Surrogate-model predictions for real and hypothetical materials (not first-principles results).

| Crystal | Symmetry | System | Method | Remark | Result |
|---|---|---|---|---|---|
| Fe4Li3O8Pu | No. 115 | - | ML-r²SCAN+U | - | ΔHf -2.1 eV atom⁻¹ |
| S3Sb2 | No. 163 | - | ML-r²SCAN+D4 | - | estimated VBM–CBM gap 0.9 eV |
| fcc Cu | - | dilute-limit Te incorporation | ML-DFT-r2SCAN | - | heat of solution with respect to the pure elemental solute 1.3 eV |
| Ca3P4 | P2/m | - | ML-DFT-HSE06 | - | electronic dielectric constant 8 |
| monolayer ZrSe2 on Hf(10-10) | - | - | ML-r²SCAN+rVV10 with HSE06 band edges | this method failed a lab check | electron barrier height 0.4 eV |
| Au3Te4Zr (310) surface | No. 215 | - | ML-DFT-r2SCAN | - | DFT-r2SCAN adsorption energy of atomic carbon 3.9 eV |
| C9H9FN2O | No. 2 | - | ML-DFT-r2SCAN | - | hole effective mass mp* 8 mₑ |
| C49-TiSi2 in contact with CdTe(110) | - | - | ML-DFT-r2SCAN | - | specific interfacial energy 1.0 J/m^2 |